Surrogate-model predictions for possibly hypothetical materials (not simulated directly)

ML-r2SCAN run on a-ZrO2–crystalline HfWC2 interface (remark: a learned potential made the glass) finished: work per unit area to separate the interface without relaxation = 2.20 J/m2
ML-r2SCAN run on a-SiO2–In3Ti interface (remark: a learned potential made the glass) finished: work per unit area to separate the interface without relaxation = 0.12 J/m2
ML-r2SCAN run on a-ZrO2–crystalline AuC interface, with 7 O/nm² at the interface (remark: a learned potential made the glass) finished: work per unit area to separate the interface without relaxation = 2.80 J/m2
ML-r2SCAN run on a-HfO2–crystalline TiZrC2 interface (remark: a learned potential made the glass) finished: work per unit area to separate the interface without relaxation = 1.78 J/m2
ML-r2SCAN run on a-Al2O3–crystalline Ru3Al interface (remark: a learned potential made the glass) finished: work per unit area to separate the interface without relaxation = 1.62 J/m2
ML-r2SCAN run on W3Pt on amorphous HfSiO4 (remark: a learned potential made the glass) finished: work per unit area to separate the interface without relaxation = 1.55 J/m2
ML-r2SCAN run on a-HfO2–crystalline Ni3Mo interface (remark: a learned potential made the glass) finished: work per unit area to separate the interface without relaxation = 2.25 J/m2
ML-r2SCAN run on crystalline W3YC4 on amorphous ZrO2 (remark: a learned potential made the glass) finished: work per unit area to separate the interface without relaxation = 2.35 J/m2
ML-r2SCAN run on a-Al2O3–AuBi interface (remark: a learned potential made the glass) finished: work per unit area to separate the interface without relaxation = 0.26 J/m2
ML-r2SCAN run on a-Al2O3–Cd3Pd interface, with 4.5 O/nm² at the interface (remark: a learned potential made the glass) finished: work per unit area to separate the interface without relaxation = 2.75 J/m2
ML-r2SCAN run on a-Al2O3–Ba3Ti interface (remark: a learned potential made the glass) finished: work per unit area to separate the interface without relaxation = 2.59 J/m2
ML-r2SCAN run on Sr3Ru on amorphous HfO2 (remark: a learned potential made the glass) finished: work per unit area to separate the interface without relaxation = 2.49 J/m2